| crystal | space group | theory | plasma frequency [eV] |
|---|---|---|---|
| Hf₂RhZr | P4/mmm | ML-r2SCAN | 4.3 |